{"formula": "tetragonal CrTh2N4", "sg": "I4/mmm", "xc": "ML-r²SCAN", "shear modulus [GPa]": 134}
{"formula": "cubic Au", "sg": "Fm-3m", "case": "isolated Ti solute atom", "xc": "ML-r²SCAN", "heat of solution from its element [eV]": -1.16}
{"formula": "amorphous Si43As9Te22S26", "xc": "ML-r2SCAN+D3", "remark": "a learned potential made the glass", "formation energy [eV/atom]": -0.19}
{"formula": "rhombohedral Al2S3", "sg": "R-3c", "case": "sulfur hopping between interstitial positions, path: the easiest", "xc": "ML-HSE06 on a learned potential's paths", "migration barrier [eV]": 0.44}
{"formula": "orthorhombic HfGeS4", "sg": "Cmc21", "xc": "ML-r2SCAN+rVV10", "mean electron mass [m_e]": 0.64}
{"formula": "La3Au2Ga4", "sg": "C2/m", "xc": "ML-r²SCAN", "plasma frequency [eV]": 2.77}
{"formula": "monoclinic Mg2P2O7", "sg": "C2/m", "case": "rhodium interstitial", "xc": "ML-HSE", "remark": "further charges may be stable", "transition level above valence band (+1/0) [eV]": 3.74}
{"formula": "orthorhombic LaAsTe (101) contacted by tetragonal dizirconium silicide (001)", "xc": "ML-r2SCAN+rVV10 with HSE06 band edges", "remark": "this method failed a lab check", "electron barrier [eV]": 0.07}